Machine-learning estimates, not calculations

GaAs (F-43m), +1 state of Sn_i, zinc-blende
functional: ML-predicted r2SCAN
diffusion barrier: 1 eV

ZnS (F-43m), vanadium migration by the interstitial mechanism, zinc-blende, charge +1
functional: ML-estimated HSE06
migration barrier: 0.98 eV

BeO, Fe_Be with a neighbouring V_Be in the -1 charge state, wurtzite
functional: surrogate r2SCAN
migration barrier: 2.2 eV

GaSb (F-43m), Zr migration by the vacancy mechanism, zinc-blende, on Ga's site, paired with a vacancy of Ga, charge +4
functional: estimated HSE06
migration barrier: 1.93 eV

3C-SiC, +1 state of vacancy-assisted Li on Si sites (with V_Si)
functional: ML-r2SCAN
migration barrier: 4.71 eV

rutile SnO2, interstitial Br carrying total charge +1
functional: ML-estimated r2SCAN
migration energy: 0.48 eV

LiTaO3 (R3c), interstitial ruthenium diffusion, rhombohedral, charge +2
functional: surrogate HSE06
long-range migration barrier: 2.41 eV

ZrO2, Mg on interstitial sites with charge 0, monoclinic
functional: ML-estimated HSE06
migration energy: 2.15 eV

silicon, Br_Si bound to a nearest-neighbour Si vacancy [+1]
functional: estimated r2SCAN
hopping barrier for long-range diffusion: 1.65 eV

GeO2, C on O moving with a neighbouring V_O in charge state -2, rutile
functional: ML-predicted r2SCAN
migration energy: 4.05 eV

diamond, interstitial Sc atoms, q = +3
functional: surrogate r2SCAN
rate-limiting migration barrier: 2.44 eV

GaP, Br_P + V_P complex [+3], zinc-blende
functional: ML-r2SCAN
hopping barrier for long-range diffusion: 2.61 eV

Ge (Fd-3m), +3 state of Mn atom at an interstitial site, diamond-cubic
functional: ML-estimated r2SCAN
diffusion barrier: 0.65 eV

HfSiO4 (I41/amd), As_O–V_O complex carrying total charge +1, zircon-type
functional: estimated r2SCAN
migration barrier: 2.65 eV

bixbyite Y2O3, S_O-V_O pair carrying total charge -2
functional: ML-predicted r2SCAN
energy barrier for diffusion (excluding formation): 3.11 eV

fcc Ag, Zn_Ag + V_Ag complex
functional: ML-estimated r2SCAN
kinetic barrier to long-range diffusion: 0.59 eV

TiO2 (I41/amd), Te on the O site paired with a O vacancy with charge +2, anatase
functional: surrogate r2SCAN
migration barrier: 2.44 eV

SnO (P4/nmm), H_i(-1), tetragonal
functional: ML-r2SCAN
activation energy for migration: 0.61 eV

Al2O3 (R-3c), 0 state of C_int, corundum
functional: ML-r2SCAN
long-range migration barrier: 2.48 eV

La2O3, La-site Cd with an adjacent La vacancy with charge -4, hexagonal
functional: estimated HSE06
kinetic barrier to long-range diffusion: 1.42 eV

ZnTe (F-43m), C migration by the interstitial mechanism, zinc-blende, charge 0
functional: ML-predicted r2SCAN
migration energy: 0.71 eV

CdTe (F-43m), Co migration by the interstitial mechanism, zinc-blende, charge +1
functional: surrogate r2SCAN
activation energy for migration: 0.5 eV

LaAlO3 (R-3c), Pd on interstitial sites in charge state +2, rhombohedral
functional: surrogate HSE06
hopping barrier for long-range diffusion: 2.33 eV

rhombohedral YOF, Sr interstitial, q = +2
functional: ML-predicted r2SCAN
migration barrier: 1.84 eV